KFeTe2 (RT): ML-estimated fundamental gap = 0.9 electron volts

The ML-estimated fundamental band gap of Zn2SiSnP4 (space group I-4) is usually quoted as 1.6 eV.

Chapter 3 focuses on GdGaS3, with an ML-estimated bandgap of 3.0 electronvolts.

Furthermore, Cd0.14Hg0.86Te exhibits an ML-estimated E_g of 0.53 eV.

Sample: ZnHgGeS4. Known ML-estimated band gap: 2.7 electron-volts.

Na7TaAs4 (Pmn2_1, #31)    ML-estimated bandgap    1.4 electron volts

Slide 4: Tl2Pd3Se4 [Fmmm, #69] at a glance
ML-estimated fundamental band gap: 1.2 eV

Reminder to self: ML-estimated band gap of Dy1.7Sr0.3Ti2O7 = 3.3 eV.

Just to confirm, the room-temperature ML-estimated band-gap energy of Ca2InSbSe5 is 1.66 electron volts.

Does anyone have the ML-estimated fundamental gap of Na2MnGeO4 (Pmn2_1, #31) handy?
It's 2.9 eV.